Estimates, from a fitted model

Columns: ML-estimated forbidden gap [eV]; ML-estimated Debye temperature [kelvin]; ML-estimated linear thermal expansion coefficient [10⁻⁶ K⁻¹]; ML-estimated highest phonon frequency ω_max [cm⁻¹]; ML-estimated bulk modulus [gigapascals]
Sr2CaMoO5.4S0.6 2.28 362 12.2 836 82
Sr8.007Ge1.843Sn0.2Bi7.949Se24 0.72 191 16.2 219 40.7
PtSeS 0.85 225 9.4 325 49.6
EuCd1.6Zn0.4Sb2 0.47 185 15.0 159 41.9
Pr2Nb2H4N2O15 3.61 345 16.8 2368 58
K9Al2Ag3As6 1.23 192 29.4 411 22.9
TlBi0.96Sb0.04SeS 0.25 165 17.7 212 39.1
C6I3O2 1.97 152 25.3 2181 10.2
Co(BrO3)2 3.73 246 29.4 926 23.9
Al1.7Ga0.3O3 7.98 899 6.6 812 238
YbH3 (ytterbium(III) hydride) (P-3c1, no. 165) 1.87 348 19.4 1583 56
Sm(AgO)3 2.15 224 11.8 523 96
LiBi3O5 2.69 225 15.8 656 44.4
K5W2Cl13 1.70 169 31.9 349 15.9
YMg2VN4 (Pmn21) 2.45 555 7.4 839 120
Cs4SnSb2Br12 2.04 127 34.9 216 13.4